Estimates, from a fitted model

ML-estimated compression modulus [GPa]
GaTi4Ge5 = 126
NdRh4Sb12 = 96
CsZn13 = 57
AlOs4 = 340
VFe0.9Ru0.15Sb = 126
LiAl0.22Zn0.78 = 42.5
Co0.02Ru0.98 = 320
SrZnAsF = 62
cubic MgNi (Fd-3m, #227) = 89
Gd3La3Ta2O14 = 136
GaAs4Se8 = 25.2
LaNiP = 102
SrNaBO3 = 73
NiClF = 40.9
InMoO4 = 159
Ag0.54Ca0.66Ba0.46Ti0.34Si2O6 = 104
CrPtSb = 122
LiN0.08P0.92O2 = 43.0
Dy2CuB2H14 = 49.3
CaIn4 = 41.6
orthorhombic Cr2GeO4 (Fddd, #70) = 131
LuAl2Cu = 96
K4MnRu3S3Br12 = 14.4
Ti0.33Pt0.67 (Im-3m) = 222
NaEr(WO4)2 = 117
S0.7O0.3 = 8.9
SmAl2SiNi2 = 122
Eu6HgO10 = 142
Gd3InO = 82
BH4I2NO3Zn2 = 23.2
BaCdSn = 33.9
Ta2GaNi = 207